Surrogate-model predictions

- orthorhombic V<sub>3</sub>B<sub>4</sub>(112) on a trigonal MgO<sub>2</sub>H<sub>2</sub>(0001) substrate: ML-r2SCAN+rVV10 (remark: this method failed a lab check: work of separation) ideal work of separation 0.45 J/m²
- rhombohedral RbPrSe<sub>2</sub>(10-11) on an orthorhombic AlGaN<sub>2</sub>(010) [wurtzite (10-10)] substrate: ML-r2SCAN+rVV10 ideal work of separation 0.68 J/m²
- tetragonal Zr<sub>3</sub>Te(100) on an orthorhombic Ir<sub>3</sub>Si<sub>4</sub>(100) substrate: ML-r2SCAN+rVV10 ideal work of separation 3.39 J/m²
- Pm-3m CsAu(110) on P-3m1 MgI2(0001): ML-r2SCAN+rVV10 ideal work of separation 0.25 J/m²
- trigonal IrGe<sub>4</sub>(0001) on a hexagonal NiSb(10-10) substrate: ML-r2SCAN+rVV10 ideal work of separation 1.66 J/m²
- D03 LaMg<sub>3</sub>(111) on a rhombohedral NaRhO<sub>2</sub>(10-14) substrate: ML-r2SCAN+rVV10 (remark: this method failed a lab check: work of separation) ideal work of separation 2.42 J/m²
- orthorhombic IrSi(101) on a SiC(110) [F-43m] substrate: ML-r2SCAN+rVV10 (remark: this method failed a lab check: work of separation) ideal work of separation 3.42 J/m²
- CrB-type TaB(010) on a hexagonal Ti<sub>2</sub>GaC(0001) substrate: ML-r2SCAN+rVV10 ideal work of separation 5.42 J/m²
- P4/mmm BaNb7O9(001) on P21/m HfTe3(001): ML-r2SCAN+rVV10 ideal work of separation 1.02 J/m²
- B2 TbMg(111) on a CsCl-type NdCd(111) substrate: ML-r2SCAN+rVV10 ideal work of separation 2.37 J/m²
- tetragonal Fe<sub>2</sub>B(001) on a cubic TiRu(111) substrate: ML-r2SCAN+rVV10 ideal work of separation 4.42 J/m²